amorphous SiO2/HfO2 with an oxide layer of 50% Sr and 50% U / ML-r2SCAN meta-GGA (remark: a learned potential made the glass; this method failed a lab check; the HfO2 is largely crystalline) / change in threshold voltage: -0.481 V
amorphous SiO2/HfO2 stack with an oxide layer whose cations are 75% zirconium and 25% ytterbium / ML-r2SCAN meta-GGA (remark: a learned potential made the glass; this method failed a lab check; the HfO2 is largely crystalline) / change in threshold voltage: -0.101 V